WO<sub>3</sub>(001) with a Pb(111) overlayer; ML-r2SCAN+rVV10 with HSE06 band edges; n-type barrier height: 0.28 eV
La<sub>2</sub>O<sub>3</sub>(0001) with a Tl(0001) overlayer; ML-r2SCAN+rVV10 with HSE06 band edges; n-type barrier height: 1.98 eV
YF<sub>3</sub>(111) with an Ag(001) overlayer; ML-r2SCAN+rVV10 with HSE06 band edges; n-type barrier height: 4.05 eV
PbWO<sub>4</sub>(101) with a Sb(0001) overlayer; ML-r2SCAN+rVV10 with HSE06 band edges; n-type barrier height: 2.35 eV
Pb(111) on Bi2O3(−101) (bismite structure); ML-r2SCAN+rVV10 with HSE06 band edges; n-type barrier height: 1.37 eV
LiNbO<sub>3</sub>(11−20) with a Nb(110) overlayer; ML-r2SCAN+rVV10 with HSE06 band edges; n-type barrier height: 0.76 eV
BiOCl(001) with a Rh(001) overlayer; ML-r2SCAN+rVV10 with HSE06 band edges; n-type barrier height: 0.06 eV
NiAl(110) on Sr-ended SrZrO3(010) (orthorhombic perovskite structure); ML-r2SCAN+rVV10 with HSE06 band edges; n-type barrier height: 1.48 eV
BAs(110) with an Au(111) overlayer; ML-r2SCAN+rVV10 with HSE06 band edges; n-type barrier height: 1.46 eV
WO<sub>3</sub>(−101) with an Al(111) overlayer; ML-r2SCAN+rVV10 with HSE06 band edges; n-type barrier height: -0.10 eV
LaGaO<sub>3</sub>(010) with a Co(0001) overlayer; ML-r2SCAN+rVV10 with HSE06 band edges; n-type barrier height: 2.69 eV
CuPd(110) on Li2CO3(001) (zabuyelite structure); ML-r2SCAN+rVV10 with HSE06 band edges; n-type barrier height: 4.22 eV
AlN(10−10) with a Pd(001) overlayer; ML-r2SCAN+rVV10 with HSE06 band edges; n-type barrier height: 3.61 eV
Hf(0001) on BaO-ended BaZrO3(001) (cubic perovskite structure); ML-r2SCAN+rVV10 with HSE06 band edges; n-type barrier height: 0.47 eV
Zr-terminated CaZrO<sub>3</sub>(010) with a Zn(0001) overlayer; ML-r2SCAN+rVV10 with HSE06 band edges; n-type barrier height: 2.07 eV
YAlO<sub>3</sub>(010) with a Zn(0001) overlayer; ML-r2SCAN+rVV10 with HSE06 band edges; n-type barrier height: 3.48 eV
NaF(001) with an Al(001) overlayer; ML-r2SCAN+rVV10 with HSE06 band edges; n-type barrier height: 2.99 eV
polar orthorhombic hafnia-type ZrO<sub>2</sub>(100) with a K(110) overlayer; ML-r2SCAN+rVV10 with HSE06 band edges; n-type barrier height: 0.63 eV
Bi<sub>2</sub>O<sub>3</sub>(−101) with a Ni(001) overlayer; ML-r2SCAN+rVV10 with HSE06 band edges; n-type barrier height: 1.48 eV
TiAl(101) on In2O3(0001) (corundum structure); ML-r2SCAN+rVV10 with HSE06 band edges; n-type barrier height: -0.74 eV
GaN(10−10) with a Ru(0001) overlayer; ML-r2SCAN+rVV10 with HSE06 band edges; n-type barrier height: 1.47 eV
Nb<sub>2</sub>O<sub>5</sub>(110) with a Zn(0001) overlayer; ML-r2SCAN+rVV10 with HSE06 band edges; n-type barrier height: 0.90 eV
CuPd(110) on ZnGa2O4(001) (spinel structure); ML-r2SCAN+rVV10 with HSE06 band edges; n-type barrier height: 1.46 eV
Sn-terminated SrSnO<sub>3</sub>(010) with a Re(0001) overlayer; ML-r2SCAN+rVV10 with HSE06 band edges; n-type barrier height: 0.72 eV